ML-r2SCAN predicts that Ca2CoN4Re in Pmn2_1 has an effective mass of a hole (m*_h) of 5 m_e.